Estimates for ideal, clean interfaces

* P6/mmm TaB₂(101̄1) deposited on P6/mmm HfB₂(0001): ML-predicted r2SCAN+rVV10 work of separation W_sep 5 J/m2
* Pm3̄m HfIr₃(111) deposited on Ibam SiS₂(100): ML-predicted r2SCAN+rVV10 (remark: this method failed a lab check: work of separation) work of separation W_sep 2.3 J/m2
* Pm-3m TbHg(110) on Fm-3m LaN(100): ML-predicted r2SCAN+rVV10 (remark: this method failed a lab check: work of separation) work of separation W_sep 1.6 J/m2
* Fm-3m ThP(100) on P4/mcc TaTe4(100): ML-predicted r2SCAN+rVV10 work of separation W_sep 1 J/m2
* La(111) on top of InTaO₄(010): ML-predicted r2SCAN+rVV10 (remark: this method failed a lab check: a work of adhesion's change between two substrates) work of separation W_sep 2.8 J/m2
* I4/mcm Co₂B(101) deposited on I4₁md TaP(001): ML-predicted r2SCAN+rVV10 work of separation W_sep 5.2 J/m2
* Pnnm FeAs₂(010) deposited on P4₂/mnm MnO₂(101): ML-predicted r2SCAN+rVV10 work of separation W_sep 1.5 J/m2
* Ir(001) on SnO2(100) (rutile structure): ML-predicted r2SCAN+rVV10 (remark: this method failed a lab check: a work of adhesion's change between two substrates) work of separation W_sep 2.4 J/m2